Estimates for ideal, clean interfaces

{"compound": "Pt(100) (Fm-3m)/BiOCl(001) (P4/nmm) junction", "method": "estimated r2SCAN+rVV10", "remark": "this method failed a lab check: work of separation", "work of separation [J/m²]": 0.7}
{"compound": "CuAu(110) (P4/mmm)/Ba2NF(10-14) (R-3m) junction", "method": "estimated r2SCAN+rVV10", "remark": "this method failed a lab check: work of separation", "work of separation [J/m²]": 1.36}
{"compound": "Co2FeSi(111) (Fm-3m)/Si(111) (Fd-3m) junction", "method": "estimated r2SCAN+rVV10", "remark": "this method failed a lab check: work of separation", "work of separation [J/m²]": 4.49}
{"compound": "C2/m Pt3Si(11-1) on P4/nmm PaAs2(001)", "method": "estimated r2SCAN+rVV10", "work of separation [J/m²]": 2.38}
{"compound": "YB-terminated YB2(11−21) (aluminium diboride type)/Pt(111) interface", "method": "estimated r2SCAN+rVV10", "remark": "this method has passed no lab check, and failed one on pairs that react", "work of separation [J/m²]": 4.55}
{"compound": "SrMoO4(112) (scheelite type)/Zn(0001) interface", "method": "estimated r2SCAN+rVV10", "remark": "this method failed a lab check: a work of adhesion's change between two substrates", "work of separation [J/m²]": 0.43}
{"compound": "LaCrO3(100) (Pnma)/LaAlO3(10-14) (R-3c) junction", "method": "estimated r2SCAN+rVV10", "work of separation [J/m²]": 3.61}
{"compound": "Si-terminated Mo3Si(110) (A15 type)/Re(0001) interface", "method": "estimated r2SCAN+rVV10", "remark": "this method has passed no lab check, and failed one on pairs that react", "work of separation [J/m²]": 4.82}
{"compound": "Fm-3m PtSn2(111) on Fm-3m VN(100)", "method": "estimated r2SCAN+rVV10", "work of separation [J/m²]": 0.91}
{"compound": "LiGaO2(100) (β-NaFeO2 type)/Y(0001) interface", "method": "estimated r2SCAN+rVV10", "remark": "this method failed a lab check: a work of adhesion's change between two substrates", "work of separation [J/m²]": 2.7}
{"compound": "Nb2B3(010) (Cmcm)/La4O4Se3(100) (Amm2) junction", "method": "estimated r2SCAN+rVV10", "remark": "this method failed a lab check: work of separation", "work of separation [J/m²]": 1.58}
{"compound": "ZrPtGe(100) (Pnma)/YMg(100) (Pm-3m) junction", "method": "estimated r2SCAN+rVV10", "work of separation [J/m²]": 3.54}